# Values estimated by a neural network for materials that may not exist

With ML-r²SCAN+rVV10 with HSE06 band edges, we obtain for P6/mmm SrPd5(0001) on P63/mmc BN(0001) (remark: this method failed a lab check) an electron barrier of 2.48 eV.

Calculations on V2AlC(0001) [P63/mmc] deposited on InGaSb2(100) [P-4m2] [zincblende (110)] with ML-r²SCAN+rVV10 with HSE06 band edges (remark: this method failed a lab check) yield an electron barrier of -0.18 eV.

Calculations on Im-3m Ta(110) on R-3m Sb2Te2Se(0001) with ML-r²SCAN+rVV10 with HSE06 band edges (remark: this method failed a lab check) yield an electron barrier of -0.25 eV.

With ML-r²SCAN+rVV10 with HSE06 band edges, we obtain for Co(10-11) [P63/mmc] deposited on TlBiTe2(0001) [R-3m] (remark: this method failed a lab check) an electron barrier of -0.57 eV.

Calculations on P42/n Zr3Ge(100) on P63/mmc CuAlO2(10-10) with ML-r²SCAN+rVV10 with HSE06 band edges (remark: this method failed a lab check) yield an electron barrier of 1.23 eV.

Calculations on TiW(100) [Fd-3m] [bcc (100)] deposited on Si2CN4(100) [Aea2] with ML-r²SCAN+rVV10 with HSE06 band edges (remark: this method failed a lab check) yield an electron barrier of 2.76 eV.

Calculations on Pm-3m CuAu3(110) on Ia-3 Dy2O3(110) with ML-r²SCAN+rVV10 with HSE06 band edges (remark: this method failed a lab check; 4f levels left out) yield an electron barrier of 2.25 eV.

Calculations on Pd(111) [Fm-3m] deposited on CuAlSe2(110) [I-42d] with ML-r²SCAN+rVV10 with HSE06 band edges (remark: this method failed a lab check) yield an electron barrier of 1.11 eV.